# A fitted model's guesses for known or invented materials

ML-DFT-HSE06 run on rhombohedral BiAl3Te3 (bismuth aluminum telluride) (space group R-3m, #166) finished: estimated band gap E_g = 1.4 eV
ML-DD-r²SCANH run on Sr5Bi3Br (space group P63/mcm) finished: estimated band gap E_g = 0.6 eV
ML-DFT-HSE06 run on MgLaY3Hf3O13 (space group P-1) finished: estimated band gap E_g = 6.2 eV
ML-DFT-HSE06 run on orthorhombic C16H8S3 (space group Pmn21, #31) finished: estimated band gap E_g = 2.5 eV
ML-DFT-HSE06 run on Bi6ScNb3O18 (space group P1) finished: estimated band gap E_g = 3.8 eV
ML-DFT-HSE06 run on monoclinic AlVO(BO3) (space group P21/c, #14) finished: estimated band gap E_g = 3.6 eV
ML-DFT-HSE06 run on BaPt2In2 (space group P4/nmm) finished: estimated band gap E_g = 0.0 eV
ML-DFT-HSE06 run on LaRh2GaGe (space group P4/nmm) finished: estimated band gap E_g = 0.0 eV
ML-DFT-HSE06 run on orthorhombic AgZn3GaS5 (silver zinc gallium sulfide) (space group C2221, #20) finished: estimated band gap E_g = 2.7 eV
ML-DFT-HSE06 run on tetragonal CaZrO (calcium zirconium oxide) (space group I41md, #109) finished: estimated band gap E_g = 0.0 eV
ML-DFT-HSE06 run on orthorhombic YScGaSbO7 (space group Imma, #74) finished: estimated band gap E_g = 4.6 eV
ML-GW (G0W0@HSE06) run on orthorhombic GaAsSe3 (space group Cmc21, #36) finished: estimated band gap E_g = 1.6 eV